Estimated by a model fitted to DFT

* θ-alumina (#12), defect pair of a vanadium interstitial and a N-for-O substitution: surrogate HSE pairing energy for Fermi level at the valence band maximum (> 0 is attractive) -1.53 eV
* C (Fd-3m), Li_C-Li_i complex: ML-HSE06 binding energy (Fermi level at the valence band's top) 1.76 eV
* monoclinic HfO2, substitutional Ta on the Hf site with the Na_Hf substitutional defect as its nearest neighbour: ML-estimated HSE06 binding energy (positive if they attract) (Na_Hf(+1) + Ta_Hf(+1) → Na_Hf–Ta_Hf(+2)) -0.12 eV
* β-Ga2O3, As atom occupying an O site next to a Sb atom occupying a Ga site: estimated HSE06 reaction energy gain for As_O(+5) + Sb_Ga(+2) → As_O–Sb_Ga(+7) -2.53 eV
* 4H-SiC, Cu replacing a C atom beside substitutional Cl on the C sublattice: estimated HSE06 equilibrium binding energy at the conduction band's bottom 1.24 eV
* diamond cubic Si, complex of a Mg_Si substitution and an extra, interstitial chlorine atom: ML-estimated HSE06 fixed-charge binding energy for Mg_Si(-2) + Cl_i(+1) → Mg_Si–Cl_i(-1) 1.66 eV